For comparison, Ti₃N has an ML-estimated bulk modulus B of 146 gigapascals. For comparison, RbC₂Rh has an ML-estimated highest optical phonon frequency of 1797 wavenumbers. For comparison, Zn₃Tl₂S₄ has an ML-estimated thermal conductivity of 0.90 W/(m K). For comparison, Pb₀.₁Ba₂.₉MgIrO₆ has an ML-estimated average atomic volume of 16.0 Å^3.